# Properties predicted by machine learning for materials that may not exist

With ML-DFT (r2SCAN), we obtain for ordered Ba0.875Sr0.125 (Fm-3m) a predicted band gap Eg of 0.00 eV.
Calculations on CaY6Co7C7 (P42/mmc) with ML-DFT (r2SCAN) yield a predicted band gap Eg of 0.00 eV.